Predictions of a model fitted to DFT for real and hypothetical materials (not first-principles results)

formula; space group; case; method; remark; E_CBM - E(+1/0) [eV]
YTaO4; C2/c; O vacancy; ML-r²SCAN with HSE06 band edges; further charges may be stable; 1.85
Mg3ZnO4; P4/mmm; Cl on O's site; ML-r²SCAN with HSE06 band edges; further charges may be stable; 0.00